{"formula": "Cu3Au(111)/orthorhombic perovskite-type SrHfO3(001)", "xc": "ML-r2SCAN+rVV10 with HSE06 band edges", "electron barrier [eV]": 2.31}
{"formula": "Cu(001)/X2 oxyorthosilicate-type Y2SiO5(001)", "xc": "ML-r2SCAN+rVV10 with HSE06 band edges", "electron barrier [eV]": 3.19}
{"formula": "Rh(001)/valentinite-type Sb2O3(100)", "xc": "ML-r2SCAN+rVV10 with HSE06 band edges", "electron barrier [eV]": 1.60}
{"formula": "Fe(110)/calcite-type CaCO3(10−14)", "xc": "ML-r2SCAN+rVV10 with HSE06 band edges", "electron barrier [eV]": 3.30}
{"formula": "Sn(100)/scheelite-type CaWO4(112)", "xc": "ML-r2SCAN+rVV10 with HSE06 band edges", "electron barrier [eV]": 1.27}
{"formula": "Zn(0001)/fluorite-type CeO2(111)", "xc": "ML-r2SCAN+rVV10 with HSE06 band edges", "electron barrier [eV]": 0.83}
{"formula": "Ni(111)/SiC(11−20) (4H type)", "xc": "ML-r2SCAN+rVV10 with HSE06 band edges", "electron barrier [eV]": 1.60}
{"formula": "CuAu(101) on ZrO2(100) (polar orthorhombic hafnia structure)", "xc": "ML-r2SCAN+rVV10 with HSE06 band edges", "electron barrier [eV]": 1.53}
{"formula": "Ir(001) on YVO4(110) (zircon structure)", "xc": "ML-r2SCAN+rVV10 with HSE06 band edges", "electron barrier [eV]": 0.75}
{"formula": "In(101)/Ga2O3(11−20) (corundum type)", "xc": "ML-r2SCAN+rVV10 with HSE06 band edges", "electron barrier [eV]": 0.35}
{"formula": "Ta(110)/orthorhombic perovskite-type CaSnO3(001)", "xc": "ML-r2SCAN+rVV10 with HSE06 band edges", "electron barrier [eV]": 0.15}
{"formula": "V(110)/C(110) (diamond type)", "xc": "ML-r2SCAN+rVV10 with HSE06 band edges", "electron barrier [eV]": 4.02}
{"formula": "Ru(0001)/thortveitite-type Y2Si2O7(110)", "xc": "ML-r2SCAN+rVV10 with HSE06 band edges", "electron barrier [eV]": 2.51}
{"formula": "RuAl(110)/GeO2(0001) (quartz type)", "xc": "ML-r2SCAN+rVV10 with HSE06 band edges", "electron barrier [eV]": 0.49}
{"formula": "Zn(0001)/HfO2(210) (polar orthorhombic hafnia type)", "xc": "ML-r2SCAN+rVV10 with HSE06 band edges", "electron barrier [eV]": 2.35}
{"formula": "Ni(111)/rock salt-type NaF(001)", "xc": "ML-r2SCAN+rVV10 with HSE06 band edges", "electron barrier [eV]": 4.02}
{"formula": "In(101)/K-terminated cubic perovskite-type KMgF3(001)", "xc": "ML-r2SCAN+rVV10 with HSE06 band edges", "electron barrier [eV]": 4.47}
{"formula": "Cd(0001)/fluorite-type SrF2(110)", "xc": "ML-r2SCAN+rVV10 with HSE06 band edges", "electron barrier [eV]": 3.66}
{"formula": "Co(0001)/HfO2(001) (baddeleyite type)", "xc": "ML-r2SCAN+rVV10 with HSE06 band edges", "electron barrier [eV]": 1.80}
{"formula": "Mg(0001)/wolframite-type MgWO4(010)", "xc": "ML-r2SCAN+rVV10 with HSE06 band edges", "electron barrier [eV]": 0.39}
{"formula": "TiAl(101)/orthorhombic perovskite-type CaZrO3(001)", "xc": "ML-r2SCAN+rVV10 with HSE06 band edges", "electron barrier [eV]": 1.02}
{"formula": "Pd(111)/spinel-type ZnAl2O4(001)", "xc": "ML-r2SCAN+rVV10 with HSE06 band edges", "electron barrier [eV]": 3.15}
{"formula": "Be(0001) on CaMoO4(112) (scheelite structure)", "xc": "ML-r2SCAN+rVV10 with HSE06 band edges", "electron barrier [eV]": 0.74}
{"formula": "Zn(0001)/La-terminated X1 oxyorthosilicate-type La2SiO5(010)", "xc": "ML-r2SCAN+rVV10 with HSE06 band edges", "electron barrier [eV]": 2.29}